Approximate values from a learned model for materials that may not exist (not calculations).

melt-quenched amorphous Pb–Ge–S (43 at.% Pb, 4 at.% Ge and 53 at.% S); ML-r2SCAN+rVV10 (remark: a learned potential made the glass); density 6.5 g/cm³
MnSc2O4 (Imma), (110) surface; ML-r2SCAN+U; ionization energy 4.2 eV
amorphous Te26Ga19S55; an ML model of a learned potential; density 3.9 g/cm³
MgIn2GeAs4 (Pmn21); ML-HSE06; predicted band gap 1.0 eV